ML-r2SCAN+rVV10 gives a film of Pt(111) on VC(001) (rock salt type) (remark: this method failed a lab check) a separation work of 2.98 J/m^2.

ML-r2SCAN+rVV10 gives a film of W(110) on LiTaO3(10−10) (lithium niobate type) (remark: this method failed a lab check) a separation work of 1.82 J/m^2.

ML-r2SCAN+rVV10 predicts that a film of Tl(0001) on Si-ended Mo5Si3(110) (W5Si3 type) (remark: this method failed a lab check) has a separation work of 1.24 J/m^2.

ML-r2SCAN+rVV10 predicts that Ru(0001) on BN(0001) (layered boron nitride structure) (remark: this method failed a lab check) has a separation work of 0.66 J/m^2.

ML-r2SCAN+rVV10 predicts that a film of Rh(001) on Ta-ended Ta2N(10−11) (ε-Fe2N type) (remark: this method failed a lab check) has a separation work of 5.95 J/m^2.

ML-r2SCAN+rVV10 predicts that Mg(0001) on Li2CO3(001) (zabuyelite structure) (remark: this method failed a lab check) has a separation work of 0.22 J/m^2.

ML-r2SCAN+rVV10 gives a film of Pt3Sn(111) on Ga2O3(01−12) (corundum structure) (remark: this method failed a lab check) a separation work of 1.50 J/m^2.

ML-r2SCAN+rVV10 predicts that Na(110) on B-ended W2B(001) (CuAl2 structure) (remark: this method failed a lab check) has a separation work of 1.53 J/m^2.